Machine-learning estimates, not calculations

1. Pt(111) on V-ended V3Si(111) (A15 structure): ML-predicted r2SCAN+rVV10 (remark: this method has passed no lab check, and failed one on pairs that react) W$_{sep}$ 5.32 J m⁻²
2. Imm2 Cu2SnTe3(121) on C2/c Ta6S(001): ML-predicted r2SCAN+rVV10 W$_{sep}$ 3.26 J m⁻²
3. Fd-3m Pd$_{13}$Te$_3$(111) on top of Fm-3m ScB$_{12}$(111): ML-predicted r2SCAN+rVV10 W$_{sep}$ 3.5 J m⁻²
4. P4/nmm ZrSiSe(001) on top of R-3m RbTbS$_2$(10-14): ML-predicted r2SCAN+rVV10 (remark: this method failed a lab check: work of separation) W$_{sep}$ 0.27 J m⁻²
5. Al$_3$Sc(111) bonded to tetragonal zirconia-structured ZrO$_2$(001): ML-predicted r2SCAN+rVV10 (remark: this method failed a lab check: a work of adhesion's change between two substrates) W$_{sep}$ 1.31 J m⁻²
6. Fd-3m ZnAl$_2$S$_4$(110) on top of Fm-3m ZrO$_2$(110): ML-predicted r2SCAN+rVV10 W$_{sep}$ 0.87 J m⁻²
7. P4$_1$32 Mo$_3$Al$_2$C(100) on top of Im-3m W(100): ML-predicted r2SCAN+rVV10 W$_{sep}$ 6.48 J m⁻²
8. Pnma Cs$_2$S(101) on top of Pnma TaVO$_5$(100): ML-predicted r2SCAN+rVV10 W$_{sep}$ 0.68 J m⁻²
9. Fm-3m Al(100) on top of R-3m Ba$_3$Nb$_2$O$_8$(01-12): ML-predicted r2SCAN+rVV10 (remark: this method failed a lab check: work of separation) W$_{sep}$ 0.7 J m⁻²
10. F-43m ZnS(110) on top of I-42d CaGeN$_2$(001): ML-predicted r2SCAN+rVV10 W$_{sep}$ 1.3 J m⁻²
11. P6$_3$/mmc Ru(10-11) on top of Cmcm ScGe$_2$(010): ML-predicted r2SCAN+rVV10 W$_{sep}$ 4.47 J m⁻²
12. P4/mmm MnPt(110) on top of R-3m KLaTe$_2$(01-12): ML-predicted r2SCAN+rVV10 (remark: this method failed a lab check: work of separation) W$_{sep}$ 1.28 J m⁻²
13. Im-3m Na(110) on top of I4$_1$/a CaMoO$_4$(112): ML-predicted r2SCAN+rVV10 (remark: this method failed a lab check: work of separation) W$_{sep}$ 0.79 J m⁻²
14. I4/mmm TaNi$_2$(001) on top of P4/nmm ZrS(001): ML-predicted r2SCAN+rVV10 W$_{sep}$ 1.98 J m⁻²
15. I4/mmm In(101) on top of Pmmn CuTe(001): ML-predicted r2SCAN+rVV10 W$_{sep}$ 0.45 J m⁻²
16. Pb(001) bonded to NiSi(210): ML-predicted r2SCAN+rVV10 (remark: this method has passed no lab check, and failed one on pairs that react) W$_{sep}$ 1.56 J m⁻²
17. P6$_3$/mmc PdTe(10-10) on top of F-43m LiAlGe(110): ML-predicted r2SCAN+rVV10 (remark: this method failed a lab check: work of separation) W$_{sep}$ 1.25 J m⁻²
18. Fd-3m TiW(111) [bcc (111)] on I41md NbP(101): ML-predicted r2SCAN+rVV10 W$_{sep}$ 4.6 J m⁻²
19. Fm-3m Pd(110) on top of I4/m Zr$_5$Te$_4$(110): ML-predicted r2SCAN+rVV10 W$_{sep}$ 2.84 J m⁻²
20. P6/mmm TiB$_2$(10-12) on top of C2/m BaBiO$_3$(10-1): ML-predicted r2SCAN+rVV10 (remark: this method failed a lab check: work of separation) W$_{sep}$ 4.27 J m⁻²
21. R-3m RbLuO$_2$(0001) on top of Pnma SrGd$_2$O$_4$(100): ML-predicted r2SCAN+rVV10 W$_{sep}$ 1.22 J m⁻²
22. Fm-3m HfB12(110) on Pm-3m HoMg(110): ML-predicted r2SCAN+rVV10 W$_{sep}$ 4.08 J m⁻²
23. I4/mcm Mo$_2$B(101) on top of P6$_3$/m Si$_3$N$_4$(10-10): ML-predicted r2SCAN+rVV10 (remark: this method failed a lab check: work of separation) W$_{sep}$ 3.22 J m⁻²
24. Pm-3m TiIr3(111) on Pm-3n V3Ge(100): ML-predicted r2SCAN+rVV10 W$_{sep}$ 5.09 J m⁻²